ML-r2SCAN+rVV10 gives monoclinic BiSbAs (space group Cm, monoclinic) a formation energy per atom of 0.00 eV atom⁻¹.